Formula	Space group	Theory	Result
Ce5Mg27Ga4Ag6Pd4	P4/mmm, #123	ML-r2SCAN meta-GGA	Young's modulus 79 GPa
Fr3CoF6	P-1	ML-r2SCAN+U	effective hole mass for density of states calculations 18.3 m₀
ZnSi2	I4/mmm, #139	ML-r2SCAN meta-GGA	plasmonic figure of merit −ε′/ε″ at 633 nm 0.14
Y43Ga3Ni15Ir6	P4/n, #85	ML-r2SCAN meta-GGA	magnetization M 0.002 μB/atom